Estimates, from a fitted model

Table. ML-estimated volume modulus [GPa].
Sm2Mo3N, 148
Sm4HfNi2Ge5, 94
Ca2.19Zn0.987Fe0.01Mn0.002C2O4.811, 80
Sr1.88Pb0.12MnFeO5.5 [P4/mmm], 142
NaLaO2, 78
NaW2AuO8, 82
SnICl, 21.5
NaCaCu2F7, 56
TaSbCr2O8 [P4_2/mnm], 194
HO3, 8.3
GdS0.757Se0.25O0.015, 98
Mg1.5Cd0.5Ge [Fm-3m], 55
Zn3N, 86
Mg0.5Ca0.5O [Fm-3m], 129
AgSbTe1.99Se0.01, 45.4
Cd0.04Ca0.96O, 113